Values estimated by a neural network for real and hypothetical materials (not simulated directly).

[ML-DFT (r2SCAN)] Ti5Os7Sb3 [R3m, no. 160]: plasma frequency = 1.71 eV